Estimates, from a fitted model

ML-estimated temperature of fusion of Y26Ru8In9 at 300 K: 1400 K